Output of a DFT surrogate for materials that may not exist (not first-principles results)

* Ba<sub>2</sub>Cl<sub>2</sub>N<sub>2</sub>O<sub>6</sub>Pb in #141: ML-HSE06 reflectance below the gap 0.077
* BaGe2B2O8 in Pnma: ML-r2SCAN reflectance below the gap 0.069
* C<sub>2</sub>N<sub>4</sub>Si in #224: ML-HSE06 reflectance below the gap 0.0535
* CdNiO<sub>3</sub> in #186: ML-HSE06 reflectance below the gap 0.204
* AlGaHgO<sub>7</sub>Zn<sub>3</sub> in #186: ML-HSE06 reflectance below the gap 0.106
* BiLaMg<sub>2</sub>O<sub>6</sub> in #148: ML-HSE06 reflectance below the gap 0.106
* Gd<sub>2</sub>O<sub>5</sub>Ta in #62: ML-r2SCAN reflectance below the gap 0.147
* Br<sub>2</sub>O<sub>3</sub>RbSY in #53: ML-HSE06 reflectance below the gap 0.0598
* orthorhombic LiRbBr2 in Cmcm, orthorhombic: ML-r²SCAN and r²SCAN+rVV10 reflectance below the gap 0.0581
* C<sub>8</sub>H<sub>10</sub>Br<sub>2</sub>CdN<sub>6</sub>O<sub>2</sub> in #2: ML-HSE06 reflectance below the gap 0.0675
* As<sub>6</sub>Ba<sub>2</sub>CoO<sub>12</sub> in #1: ML-r²SCAN+U and HSE06 reflectance below the gap 0.089
* Ac2MnZrS6 in P4/nbm: ML-HSE06 reflectance below the gap 0.201